Neural-network predictions for materials that may not exist (not calculations)

Ir (001) coating on TaB (101) by ML-r2SCAN+rVV10 (remark: this method failed a lab check) → work of separation 5.50 J/m²